formula	space group	system	theory	electron affinity (EA) [eV]
Na3SbSeS3	R3m	(02-21) surface, from the bulk band edges	ML-DFT-r2SCAN	2.90
(123̄)-oriented AcPSe₂S₂ surface	P1	from the bulk band edges	ML-r2SCAN+rVV10	3.99
TlBF4	Pnma	(210) surface, from the bulk band edges	ML-DFT-r2SCAN	2.00
(101̄0)-oriented Sr₃YRu₂O₉ surface	P6₃/mmc	from the bulk band edges	ML-DFT-r2SCAN	2.22
KC3ON4H	P21/c	(100) surface, from the bulk band edges	ML-DFT-r2SCAN	2.51
C15H14Cl2	P-1	(121) surface, from the bulk band edges	ML-DFT-HSE06	2.04
Mg2SiO4	I-4	(100) surface, from the bulk band edges	ML-DFT-HSE06	2.35
(100)-oriented Li₁₂H₁₄O₁₆Ba₃ surface	P1̄	from the bulk band edges	ML-DFT-HSE06	-0.53
(010)-oriented CsKLiScP₂ surface	Cc	from the bulk band edges	ML-r2SCAN+rVV10	0.54
(0001)-oriented Ag₆Mo₂O₉ surface	R3̄m	from the bulk band edges	ML-DFT-r2SCAN	4.13
(100)-oriented Ba₃AlN₃ surface	Cmce	from the bulk band edges	ML-r2SCAN+rVV10	0.30
YF₃ (yttrium fluoride)	P3̄c1	(0001) face, from the bulk band edges	ML-DFT-r2SCAN	1.27
(011̄3)-oriented InGa₁₅As₁₆ surface	P3m1	from the bulk band edges	ML-DFT-HSE06	4.11
(110)-oriented KCoHP₃Te₁₀ surface	C2/c	from the bulk band edges	ML-r2SCAN+U	4.18
(102)-oriented MgCd₃Si₃S₁₀ surface	Pnma	from the bulk band edges	ML-DFT-r2SCAN	3.91
(130)-oriented KFeV₂O₇ surface	Cmc2₁	from the bulk band edges	ML-r2SCAN+U	4.82
(101̄)-oriented Pb₃SF₃Cl surface	P2₁/m	from the bulk band edges	ML-DFT-HSE06	2.73
(001)-oriented MgAl₂Te₄ surface	I4̄	from the bulk band edges	ML-r2SCAN+rVV10	3.99
(100)-oriented BeLa₂MoO₆ surface	P2₁/c	from the bulk band edges	ML-DFT-HSE06	2.55
(010)-oriented Na₄GaAl₂Si₃O₁₂Br surface	Cc	from the bulk band edges	ML-DFT-HSE06	1.88
(101̄0)-oriented AlGaO₃ surface	P6₃cm	from the bulk band edges	ML-DFT-HSE06	2.42
(100)-oriented Y₄Te₁₀Pb₆S₁₅ surface	P1	from the bulk band edges	ML-r2SCAN+rVV10	4.23
(012)-oriented AlPO₃Te surface	P1	from the bulk band edges	ML-r2SCAN+rVV10	3.77
Na2AgNbS4	Fddd	(011) surface, from the bulk band edges	ML-r2SCAN+rVV10	2.95
(023)-oriented Ba₂UO₂(PO₄)₂ surface	P1̄	from the bulk band edges	ML-DFT-r2SCAN	4.47
(112̄0)-oriented Nb₂Ru₃Ge₂ surface	R3m	from the bulk band edges	ML-DFT-HSE06	3.65
(011)-oriented AuF₄ surface	Fdd2	from the bulk band edges	ML-DFT-r2SCAN	8.07
(101̄1)-oriented Cs₃Nb₂Se₉ surface	P6₃/mmc	from the bulk band edges	ML-r2SCAN+rVV10	3.66
(103)-oriented Na₄Ru₂OF₁₀ surface	I4/mmm	from the bulk band edges	ML-r2SCAN+rVV10	5.18
(112̄2)-oriented Ca₃Ga₂TiO₈ surface	P3̄m1	from the bulk band edges	ML-DFT-HSE06	2.10
(100)-oriented AlScO₃ surface	Pnma	from the bulk band edges	ML-DFT-HSE06	1.36
(112̄0)-oriented Si₆As₈Se₃ surface	P3m1	from the bulk band edges	ML-DFT-HSE06	4.15